# Estimates from a network trained on simulations for real and hypothetical materials (not simulated directly)

With ML-r²SCAN, we obtain for ordered Cs0.5Na0.5BaAsSe3 (space group P-3) a formation energy of -1.29 eV atom⁻¹.
With ML-r²SCAN, we obtain for Pd2Ni13 (space group P-1) a formation energy of 0.05 eV atom⁻¹.
With ML-r²SCAN, we obtain for CaY7Mg8Ag21Ir3 (space group C2) a formation energy of -0.29 eV atom⁻¹.
With ML-r²SCAN, we obtain for La3Cd3Sn3Pd21Rh2 (space group P-62m) a formation energy of -0.52 eV atom⁻¹.